{"compound": "Sr2Mn2Ge2N", "space_group": "C2/m", "method": "ML-r2SCAN", "predicted E_g [eV]": 0.0}
{"compound": "La6Ta2C7", "space_group": "Fm-3m", "method": "ML-LDA", "predicted E_g [eV]": 0.0}
{"compound": "CaCoN", "space_group": "Pnma", "method": "ML-PBEsol", "predicted E_g [eV]": 0.0}
{"compound": "Ca4Mg3Al9Ag3Pd", "space_group": "P3m1", "method": "ML-r2SCAN", "predicted E_g [eV]": 0.0}
{"compound": "Ni11V6O26", "space_group": "P-1", "method": "ML-r²SCAN+U", "predicted E_g [eV]": 2.1}
{"compound": "Ca6As2PS", "space_group": "Pm", "method": "ML-r²SCAN+rVV10", "predicted E_g [eV]": 0.0}
{"compound": "Hf14Ga11Ni3Ir8", "space_group": "P4/mmm", "method": "ML-r2SCAN", "predicted E_g [eV]": 0.0}
{"compound": "YSc2Te4", "space_group": "Immm", "method": "ML-r2SCAN", "predicted E_g [eV]": 0.0}
{"compound": "ScMg14Zr", "space_group": "P4/mmm", "method": "ML-r2SCAN", "predicted E_g [eV]": 0.0}
{"compound": "SbSiTe4", "space_group": "P-1", "method": "ML-r²SCAN+rVV10", "predicted E_g [eV]": 0.6}
{"compound": "FrTaNb2As2O13", "space_group": "C2/m", "method": "ML-r2SCAN", "predicted E_g [eV]": 3.0}
{"compound": "Mg2In2BiAs3Te2", "space_group": "C2", "method": "ML-r²SCAN+rVV10", "predicted E_g [eV]": 1.0}
{"compound": "Na4YSb3O8", "space_group": "R-3m", "method": "ML-r2SCAN", "predicted E_g [eV]": 2.2}
{"compound": "Cr3H3YNO6", "space_group": "P-3", "method": "ML-r²SCAN+U+rVV10", "predicted E_g [eV]": 2.9}
{"compound": "Mn2Ti3N5", "space_group": "P6_3", "method": "ML-PBEsol", "predicted E_g [eV]": 0.0}
{"compound": "Ba2Cr3O8", "space_group": "Pca2_1", "method": "ML-r²SCAN+U", "predicted E_g [eV]": 0.9}